By comparison, the ML-estimated high-frequency dielectric constant of Mg2Se5Te (P21/c) is 7.8.